Calculated results with some random noise added

Si-I, substitutional bismuth neighboring nickel in an interstitial position ($\mathrm{Bi_{Si}}$–$\mathrm{Ni_{i}}$) by approximate HSE06 → binding energy of the complex for neutral pair from neutral constituents (energy released on pairing) 0.14 eV
HfZrO4 (Pc), Al on Zr's site next to N on O's site, an ordered alloy by approximate HSE06 → binding energy of the complex for Fermi level at the conduction band minimum (energy released on pairing) -0.46 eV
monoclinic HfO2 (P21/c), Nb on Hf's site next to Sc on Hf's site by approximate HSE06 → binding energy of the complex for ($\mathrm{Nb_{Hf}}$-$\mathrm{Sc_{Hf}}$)[0] formed from $\mathrm{Nb_{Hf}}$[+] + $\mathrm{Sc_{Hf}}$[-] (energy released on pairing) 0.51 eV
c-BN, magnesium substitutional on boron neighboring a silicon substitutional on boron ($\mathrm{Mg_{B}}$–$\mathrm{Si_{B}}$) by approximate HSE06 → binding energy of the complex for ($\mathrm{Mg_{B}}$-$\mathrm{Si_{B}}$)[+] formed from $\mathrm{Mg_{B}}$[0] + $\mathrm{Si_{B}}$[+] (energy released on pairing) 0.45 eV
Cu2O (Pn-3m), N on O's site next to Na on Cu's site by approximate HSE06 → binding energy of the complex for ($\mathrm{N_{O}}$-$\mathrm{Na_{Cu}}$)[0] formed from $\mathrm{N_{O}}$[0] + $\mathrm{Na_{Cu}}$[0] (energy released on pairing) -0.48 eV
zincite (ZnO), copper substitutional on zinc neighboring a silicon substitutional on zinc ($\mathrm{Cu_{Zn}}$–$\mathrm{Si_{Zn}}$) by approximate HSE06 → binding energy of the complex for Fermi level in the middle of the gap (energy released on pairing) -0.08 eV
cubic diamond (C), substitutional oxygen neighboring a single vacancy ($\mathrm{O_{C}}$–$\mathrm{Va_{C}}$) by approximate HSE06 → binding energy of the complex for ($\mathrm{O_{C}}$-$\mathrm{Va_{C}}$)[+] formed from $\mathrm{O_{C}}$[+] + $\mathrm{Va_{C}}$[0] (energy released on pairing) 5.11 eV
corundum (Al$_2$O$_3$), germanium substitutional on aluminum neighboring a zinc substitutional on aluminum ($\mathrm{Ge_{Al}}$–$\mathrm{Zn_{Al}}$) by approximate HSE06 → binding energy of the complex for Fermi level in the middle of the gap (energy released on pairing) 0.83 eV
cubic Y$_2$O$_3$, aluminum substitutional on yttrium neighboring hydrogen in an interstitial position ($\mathrm{Al_{Y}}$–$\mathrm{H_{i}}$) by approximate HSE06 → binding energy of the complex for ($\mathrm{Al_{Y}}$-$\mathrm{H_{i}}$)[-] formed from $\mathrm{Al_{Y}}$[0] + $\mathrm{H_{i}}$[-] (energy released on pairing) -0.53 eV
argutite (GeO$_2$), fluorine substitutional on oxygen neighboring a nitrogen substitutional on oxygen ($\mathrm{F_{O}}$–$\mathrm{N_{O}}$) by approximate HSE06 → binding energy of the complex for ($\mathrm{F_{O}}$-$\mathrm{N_{O}}$)[0] formed from $\mathrm{F_{O}}$[+] + $\mathrm{N_{O}}$[-] (energy released on pairing) 1.05 eV
zinc blende InP, carbon substitutional on phosphorus neighboring a vacant indium site ($\mathrm{C_{P}}$–$\mathrm{Va_{In}}$) by approximate HSE06 (remark: C_P–v_In(0) can rearrange into a lower defect; C_P–v_In can rearrange into a lower defect; v_In can rearrange into a lower defect) → binding energy of the complex for Fermi level in the middle of the gap (energy released on pairing) 0.97 eV
cubic BAs, vacant arsenic site neighboring a vacant boron site ($\mathrm{Va_{As}}$–$\mathrm{Va_{B}}$) by approximate HSE06 (remark: v_As–v_B(-1) can rearrange into a lower defect; v_As–v_B can rearrange into a lower defect; v_As(0) can rearrange into a lower defect) → binding energy of the complex for ($\mathrm{Va_{As}}$-$\mathrm{Va_{B}}$)[-] formed from $\mathrm{Va_{As}}$[0] + $\mathrm{Va_{B}}$[-] (energy released on pairing) 2.95 eV
tetragonal TiSrO$_3$, niobium substitutional on titanium neighboring a vacant oxygen site ($\mathrm{Nb_{Ti}}$–$\mathrm{Va_{O}}$) by approximate HSE06 (remark: sensitive to the host's soft mode; the perfect host can distort, which the reference lacks) → binding energy of the complex for ($\mathrm{Nb_{Ti}}$-$\mathrm{Va_{O}}$)[3+] formed from $\mathrm{Nb_{Ti}}$[+] + $\mathrm{Va_{O}}$[2+] (energy released on pairing) -0.73 eV
monoclinic ZrO2 (P21/c), Ga on Zr's site next to a vacancy of O by approximate HSE06 → binding energy of the complex for neutral pair from neutral constituents (energy released on pairing) 4.3 eV
4H-SiC, beryllium substitutional on silicon neighboring a nitrogen substitutional on carbon ($\mathrm{Be_{Si}}$–$\mathrm{N_{C}}$) by approximate HSE06 → binding energy of the complex for Fermi level in the middle of the gap (energy released on pairing) 1.38 eV
alpha-quartz SiO$_2$, carbon substitutional on silicon neighboring a fluorine substitutional on oxygen ($\mathrm{C_{Si}}$–$\mathrm{F_{O}}$) by approximate HSE06 → binding energy of the complex for ($\mathrm{C_{Si}}$-$\mathrm{F_{O}}$)[+] formed from $\mathrm{C_{Si}}$[0] + $\mathrm{F_{O}}$[+] (energy released on pairing) 2.25 eV
MgO (Fm-3m), B on Mg's site next to Ga on Mg's site by approximate HSE06 → binding energy of the complex for Fermi level in the middle of the gap (energy released on pairing) -0.37 eV
zinc blende SiGe, vacant silicon site neighboring hydrogen in an interstitial position ($\mathrm{Va_{Si}}$–$\mathrm{H_{i}}$), ordered alloy by approximate HSE06 → binding energy of the complex for ($\mathrm{Va_{Si}}$-$\mathrm{H_{i}}$)[+] formed from $\mathrm{Va_{Si}}$[0] + $\mathrm{H_{i}}$[+] (energy released on pairing) 1.29 eV
diamond-cubic Ge (No. 227), substitutional aluminum neighboring substitutional gallium ($\mathrm{Al_{Ge}}$–$\mathrm{Ga_{Ge}}$) by approximate HSE06 (remark: Al_Ge–Ga_Ge(0) may not be converged) → binding energy of the complex for ($\mathrm{Al_{Ge}}$-$\mathrm{Ga_{Ge}}$)[0] formed from $\mathrm{Al_{Ge}}$[-] + $\mathrm{Ga_{Ge}}$[-] + 2 h⁺ (energy released on pairing) -0.22 eV
wurtzite AlN (P63mc), Zn on Al's site next to a vacancy of Al by approximate HSE06 (remark: Zn_Al–v_Al(+1) can rearrange into a lower defect; Zn_Al–v_Al can rearrange into a lower defect; v_Al can rearrange into a lower defect) → binding energy of the complex for ($\mathrm{Zn_{Al}}$-$\mathrm{Va_{Al}}$)[+] formed from $\mathrm{Zn_{Al}}$[0] + $\mathrm{Va_{Al}}$[+] (energy released on pairing) 0.38 eV
zircon-type ZrSiO$_4$, aluminum substitutional on silicon neighboring a phosphorus substitutional on silicon ($\mathrm{Al_{Si}}$–$\mathrm{P_{Si}}$) by approximate HSE06 → binding energy of the complex for Fermi level in the middle of the gap (energy released on pairing) 0.39 eV
cubic GaAs, silicon substitutional on arsenic neighboring a silicon substitutional on gallium ($\mathrm{Si_{As}}$–$\mathrm{Si_{Ga}}$) by approximate HSE06 → binding energy of the complex for Fermi level at the valence band maximum (energy released on pairing) 0.47 eV